These calculated values have been blurred a little, so none is exact

Task: estimate the approximate HSE06 result for a complex of Al on the Ga site and an extra, interstitial Li atom in β-Ga2O3 (C2/m).
Answer: binding energy (positive if they attract) (Al_Ga(0) + Li_i(+1) → Al_Ga–Li_i(+1)) 0.26 eV

Q: What does approximate HSE06 give for Ga substituting for Si immediately neighbouring the Si_C substitutional defect in 4H-SiC (remark: Ga_Si–Si_C(+1) can rearrange into a lower defect; Ga_Si–Si_C can rearrange into a lower defect)?
A: The fixed-charge binding energy (q = +1) is 1.5 eV.

Task: estimate the approximate HSE06 result for the N_O-Sr_Hf pair in HfZrO4 (Pc) (an ordered alloy).
Answer: binding energy of the neutral pair 2.67 eV

Task: estimate the approximate HSE06 result for the Si_Zr-Ti_Zr complex in monoclinic ZrO2 (P21/c).
Answer: binding energy of the pair in charge state +1 0.34 eV